{"compound": "InFeAg2Se4", "space_group": "Cc", "method": "ML-r2SCAN shifted to the HSE06 gap", "long-wavelength index of refraction": 2.93}
{"compound": "InSbTeSe", "space_group": "#143", "method": "ML-r2SCAN+rVV10 shifted to the HSE06 gap", "long-wavelength index of refraction": 4.02}
{"compound": "Hg2P3Cl", "space_group": "#15", "method": "ML-r2SCAN shifted to the HSE06 gap", "long-wavelength index of refraction": 3.08}
{"compound": "Tl3UF8", "space_group": "#139", "method": "ML-r2SCAN+U shifted to the HSE06 gap", "long-wavelength index of refraction": 1.79}
{"compound": "ordered LiSn0.5Si0.5S2", "space_group": "#8", "method": "ML-r2SCAN+rVV10 shifted to the HSE06 gap", "long-wavelength index of refraction": 2.49}
{"compound": "NaCr2F8", "space_group": "#2", "method": "ML-r2SCAN+rVV10 shifted to the HSE06 gap", "long-wavelength index of refraction": 1.75}
{"compound": "C3H7Br2NO2Pb", "space_group": "#14", "method": "ML-r2SCAN+rVV10 shifted to the HSE06 gap", "long-wavelength index of refraction": 1.92}
{"compound": "Cs2AgInF6", "space_group": "Fm-3m", "method": "ML-r2SCAN shifted to the HSE06 gap", "long-wavelength index of refraction": 1.558}
{"compound": "LiPuI4Cl2", "space_group": "#12", "method": "ML-r2SCAN+rVV10 shifted to the HSE06 gap", "long-wavelength index of refraction": 2.57}
{"compound": "ordered FrI0.375Br0.625", "space_group": "#166", "method": "ML-r2SCAN+rVV10 shifted to the HSE06 gap", "long-wavelength index of refraction": 1.69}
{"compound": "Rb2BaCl2F2", "space_group": "Cmce", "method": "ML-r2SCAN shifted to the HSE06 gap", "long-wavelength index of refraction": 1.575}
{"compound": "C14H19NO5", "space_group": "#1", "method": "ML-r2SCAN+rVV10 shifted to the HSE06 gap", "long-wavelength index of refraction": 1.66}
{"compound": "Rb3BaTa2O9", "space_group": "#4", "method": "ML-r2SCAN shifted to the HSE06 gap", "long-wavelength index of refraction": 1.79}
{"compound": "Rb3Bi2Cl9", "space_group": "P321", "method": "ML-r2SCAN+rVV10 shifted to the HSE06 gap", "long-wavelength index of refraction": 1.88}
{"compound": "K2AsS2", "space_group": "#69", "method": "ML-r2SCAN+rVV10 shifted to the HSE06 gap", "long-wavelength index of refraction": 2.13}
{"compound": "Mn5Tl2Sb3H12Cl16", "space_group": "C2221", "method": "ML-r2SCAN+U+rVV10 shifted to the HSE06 gap", "long-wavelength index of refraction": 1.97}
{"compound": "Sr2P7Br", "space_group": "#198", "method": "ML-r2SCAN+rVV10 shifted to the HSE06 gap", "long-wavelength index of refraction": 2.60}
{"compound": "C15H13As3", "space_group": "#2", "method": "ML-r2SCAN+rVV10 shifted to the HSE06 gap", "long-wavelength index of refraction": 1.95}
{"compound": "SrLa4Al4SnO15", "space_group": "#51", "method": "ML-r2SCAN shifted to the HSE06 gap", "long-wavelength index of refraction": 1.97}
{"compound": "KNa2ScBr6", "space_group": "#146", "method": "ML-r2SCAN+rVV10 shifted to the HSE06 gap", "long-wavelength index of refraction": 1.74}
{"compound": "RbLiNpS3", "space_group": "Cmcm", "method": "ML-r2SCAN+rVV10 shifted to the HSE06 gap", "long-wavelength index of refraction": 2.17}
{"compound": "GeHfSe3", "space_group": "P2/m", "method": "ML-r2SCAN+rVV10 shifted to the HSE06 gap", "long-wavelength index of refraction": 3.25}
{"compound": "InNiO3", "space_group": "#143", "method": "ML-r2SCAN+U shifted to the HSE06 gap", "long-wavelength index of refraction": 2.69}
{"compound": "CaF4", "space_group": "R-3m", "method": "ML-r2SCAN shifted to the HSE06 gap", "long-wavelength index of refraction": 1.92}
{"compound": "Mg3H20C18Br4N4O12", "space_group": "#2", "method": "ML-r2SCAN+rVV10 shifted to the HSE06 gap", "long-wavelength index of refraction": 1.73}
{"compound": "YAgTeS", "space_group": "R-3m", "method": "ML-r2SCAN+rVV10 shifted to the HSE06 gap", "long-wavelength index of refraction": 2.79}
{"compound": "Na2LiFeF6", "space_group": "Fm-3m", "method": "ML-r2SCAN+U shifted to the HSE06 gap", "long-wavelength index of refraction": 1.464}
{"compound": "SnSbSe2Cl", "space_group": "#12", "method": "ML-r2SCAN+rVV10 shifted to the HSE06 gap", "long-wavelength index of refraction": 3.47}
{"compound": "K3IF8", "space_group": "#139", "method": "ML-r2SCAN shifted to the HSE06 gap", "long-wavelength index of refraction": 1.585}
{"compound": "Sr4MgSi2S6", "space_group": "#5", "method": "ML-r2SCAN shifted to the HSE06 gap", "long-wavelength index of refraction": 2.32}
{"compound": "KPbFe2F9", "space_group": "#62", "method": "ML-r2SCAN+U shifted to the HSE06 gap", "long-wavelength index of refraction": 1.62}
{"compound": "CoSc2BrO8", "space_group": "#65", "method": "ML-r2SCAN shifted to the HSE06 gap", "long-wavelength index of refraction": 2.27}